Machine-learning estimates, not calculations

Calculations on Zn on Ga's site next to interstitial C in monoclinic Ga2O3 with estimated HSE06 yield a binding energy for E_F pinned at the conduction band's bottom of 0.32 eV.
With estimated HSE06, we obtain for Zn in place of one Ti atom paired with the O vacancy in anatase TiO2 in I41/amd a binding energy (positive if they attract) (Zn_Ti(0) + v_O(+2) → Zn_Ti–v_O(+2)) of 0.56 eV.
With ML-HSE06, we obtain for Fe on Ga's site next to Re on Ga's site in hexagonal GaN (remark: shallow levels aren't counted) a transition level above valence band (0/-1) of 2.91 eV.
Calculations on Hf_i with charge +4 in AlN in P63mc (wurtzite) with estimated r2SCAN yield a diffusion barrier of 2 eV.
With ML-estimated HSE06, we obtain for Mg on the In sublattice next to the Sr-on-In substitution in zinc-blende InP in F-43m a binding energy (positive if they attract) (Mg_In(-1) + Sr_In(+1) → Mg_In–Sr_In(0)) of 0.44 eV.
With ML-predicted HSE06, we obtain for the 1NN complex of a single Se atom replacing O with Cl occupying one O site in tetragonal SrTiO3 in I4/mcm (remark: shallow levels aren't counted) a transition level above valence band (+7/+5) of 0.58 eV.
Calculations on Ti on Hf's site next to interstitial vanadium (V, which isn't a vacancy) in monoclinic HfO2 in P21/c with ML-hybrid DFT (HSE06) (remark: shallow levels aren't counted) yield a (0/−1) defect level above the top of the valence band of 4.26 eV.
Calculations on a complex of an interstitial vanadium atom and an interstitial Cu atom in argutite (GeO2) with surrogate DFT-HSE06 (remark: shallow levels aren't counted) yield a transition level above valence band (+5/+4) of 0.95 eV.
With surrogate HSE06, we obtain for migration of interstitial O in GaAs in F-43m (zinc-blende, charge -2) a diffusion barrier of 1.74 eV.
Calculations on the nearest-neighbour pair of substitutional S on the N site and a vacancy left by a missing Si atom in sinoite (Si2N2O) with surrogate HSE06 (remark: shallow levels aren't counted) yield a ε(+1/0) referenced to the valence band edge of 1.61 eV.
With ML-estimated HSE06, we obtain for the Mn_i defect as a nearest neighbour of Si at a site normally held by Zn in InGaZnO4 in P2/m (an ordered alloy) (remark: shallow levels aren't counted) a thermodynamic charge transition level (+5/+4) from the valence band of 0.61 eV.
Calculations on a Ga atom occupying a La site beside an Al_La substitution in hexagonal La2O3 in P-3m1 with ML-HSE06 yield a binding energy with pair and constituents neutral of 0.26 eV.